Estimates, from a fitted model

Sample: Sb0.92Cr0.08SeI. Known ML-estimated melting point: 698 K.
iron dihydride (RT): ML-estimated temperature of fusion = 977 K